Estimates, from a fitted model

For each compound: ML-estimated elastic constant C44 [GPa]; ML-estimated rigidity modulus [GPa]; ML-estimated Debye characteristic temperature [K]; ML-estimated bulk modulus K [gigapascals]
dinickel germanide, 40.3, 49, 339, 178
Ru0.9Co0.1B2, 192, 150, 705, 286
KCl0.59Br0.41, 6.2, 9, 201, 17.3
In6MoO12, 73, 65, 412, 171
CeIn5Cu [No. 123], 34.9, 33, 216, 65
molybdenum monocarbide, 246, 240, 756, 351
V3Sb5, 35.7, 41, 259, 89
Pd54Mn23P23, 55, 41, 232, 137